According to ML-r2SCAN meta-GGA, CeGd4Pu3Sc4O24 [P1] has an electron effective mass of 20.6 m_e.
At the ML-r²SCAN+rVV10 level, monoclinic SrCr2S4 [P2_1/m] shows an electron effective mass of 1.30 m_e.
At the ML-HSE06 with spin-orbit coupling where it matters, over all directions level, Al4Ge3S12 [P21212] (carriers: electrons) shows an electron effective mass of 0.77 m_e.
According to ML-r²SCAN+rVV10, orthorhombic C3H7CdCl2FO2 [Pna2_1] has an electron effective mass of 1.03 m_e.
At the ML-r2SCAN meta-GGA level, monoclinic Na2BeSi5O12 [P2/c] shows an electron effective mass of 0.50 m_e.
At the ML-r²SCAN+rVV10 level, triclinic C10H14N2O2S [P-1] shows an electron effective mass of 6.1 m_e.
At the ML-r²SCAN+rVV10 level, rhombohedral CoPt3O8 [R-3m] shows an electron effective mass of 5.5 m_e.
According to ML-r2SCAN meta-GGA, cubic SrCaZrTiO6 [F-43m] has an electron effective mass of 0.71 m_e.
According to ML-r²SCAN, without spin-orbit coupling, over all directions, Y3Lu3V2O18 [P3m1] has an electron effective mass of 6.0 m_e.
According to ML-r2SCAN meta-GGA, monoclinic TaNbSi2N6 [Cm] has an electron effective mass of 0.78 m_e.
At the ML-HSE06 hybrid DFT level, hexagonal Nb3ThS6 [P6_322] shows an electron effective mass of 0.71 m_e.
At the ML-r²SCAN+rVV10 level, Si8H18Cl6N10P6 [P-4m2] shows an electron effective mass of 1.10 m_e.
According to ML-r2SCAN meta-GGA, monoclinic KCeON5 [P2_1/c] has an electron effective mass of 26.2 m_e.
According to ML-r²SCAN+U+rVV10, triclinic CsNaCoCl4 [P1] has an electron effective mass of 43 m_e.
At the ML-r2SCAN meta-GGA level, triclinic CaTaO2N [P-1] shows an electron effective mass of 0.97 m_e.
At the ML-r²SCAN+rVV10 level, K3ZnF5 [I4/mcm] shows an electron effective mass of 0.60 m_e.
At the ML-r²SCAN+rVV10 level, triclinic C34H28O16 [P-1] shows an electron effective mass of 8.2 m_e.
According to ML-r²SCAN+rVV10, hexagonal Tm2S3 [P6_1] has an electron effective mass of 0.74 m_e.
According to ML-r²SCAN+rVV10, Cs4CuAuP2 [C2/m] has an electron effective mass of 0.41 m_e.
According to ML-r²SCAN+rVV10, C11H18Cl2N4OPdS [P-1] has an electron effective mass of 11.3 m_e.
At the ML-r2SCAN meta-GGA level, rhombohedral Mg2Ac3Ta3O14 [R-3m] shows an electron effective mass of 1.42 m_e.
According to ML-r²SCAN+rVV10, monoclinic Mg2Be4H3N3F3 [C2/m] has an electron effective mass of 0.76 m_e.
According to ML-r2SCAN meta-GGA, SrAs2In3 [P21/c] has an electron effective mass of 0.237 m_e.
At the ML-r2SCAN meta-GGA level, trigonal HgGeTeO6 [P-31c] shows an electron effective mass of 0.238 m_e.